Machine-learning estimates, not calculations

R-3 CaSnO3(0001) on R-3m Ba3P2O8(0001); surrogate r2SCAN+rVV10; interfacial work of separation: 1.53 J/m²
TaB<sub>2</sub>(10-11)/BAs(111)B interface; surrogate r2SCAN+rVV10 (remark: this method failed a lab check: work of separation); interfacial work of separation: 1.98 J/m²
CoSn<sub>2</sub>(100)/Pt(100) interface; surrogate r2SCAN+rVV10; interfacial work of separation: 3.51 J/m²
Tm(10-10)/Nb<sub>3</sub>Si<sub>2</sub>(100) interface; surrogate r2SCAN+rVV10; interfacial work of separation: 3.26 J/m²
NiB(010)/Nb<sub>3</sub>Sn(110) interface; surrogate r2SCAN+rVV10; interfacial work of separation: 3.87 J/m²
PtTe<sub>2</sub>(0001)/AcH<sub>2</sub>(111) interface; surrogate r2SCAN+rVV10; interfacial work of separation: 1.63 J/m²
GaAs(100)/BaHfN<sub>2</sub>(001) interface; surrogate r2SCAN+rVV10; interfacial work of separation: 1.3 J/m²
R-3m PdCoO2(0001) on P-3m1 MgBe2N2(10-11); surrogate r2SCAN+rVV10 (remark: this method failed a lab check: work of separation); interfacial work of separation: 2.52 J/m²